Estimated by a model fitted to DFT

Formula, Case, Theory, "Binding energy (p-type limit, EF = Ev, energy released on pairing) [eV]"
zincblende aluminium arsenide, Na–Be complex (Na_Al–Be_Al), ML-predicted HSE06, 0.43